Surrogate-model predictions

Within ML-predicted HSE, Lu on Hf's site next to N on O's site in monoclinic HfO2 (space group P21/c) is found to have an Eb (positive if bound) for Lu_{Hf}^{1-} + N_{O}^{3+} -> (Lu_{Hf}-N_{O})^{2+} of 1 eV.
The C_{Si}–Ta_{Si} center in beta-silicon nitride (space group P63/m) was studied in estimated HSE (remark: shallow levels aren't counted), where its trap level Et − Ev (3-/5-) equals 5.78 eV.
Within ML-estimated HSE, the Ag_{Si}–Be_{Si} center in zincblende silicon carbide is found to have an Eb (positive if bound) for Ag_{Si}^{1+} + Be_{Si}^{0} -> (Ag_{Si}-Be_{Si})^{1+} of 0.84 eV.
Within estimated r²SCAN, Nb diffusing interstitially in zincblende indium phosphide (singly positive) is found to have a migration barrier of 1.2 eV.
Within surrogate HSE, the Te_{N}–Zn_{Ga} center in hexagonal gallium nitride (remark: shallow levels aren't counted) is found to have a trap level Et − Ev (1+/0) of 0.87 eV.
The Al_{Hf}–Ta_{Zr} center in ordered Hf0.5Zr0.5O2 (space group Pc) (an ordered alloy) was studied in estimated HSE, where its Eb (positive if bound) for Al_{Hf}^{1+} + Ta_{Zr}^{1+} -> (Al_{Hf}-Ta_{Zr})^{2+} equals 0.08 eV.
Ag on Ga's site next to Zn on Ga's site in beta-Ga2O3 (space group C2/m) was studied in ML-estimated HSE (remark: shallow levels aren't counted), where its trap level Et − Ev (2+/1+) equals 0.21 eV.
Within ML-HSE, the Ga_{O}–P_{Ti} center in anatase titanium dioxide (remark: shallow levels aren't counted) is found to have a trap level Et − Ev (4+/2+) of 2.72 eV.